Surrogate-model predictions

Compound & System & Theory & Remark & Ε(+1/0) measured down from the conduction band edge [eV] \\
\hline
4H-SiC & La_C-H_i complex & estimated HSE06 & shallow levels aren't counted & 1.62 \\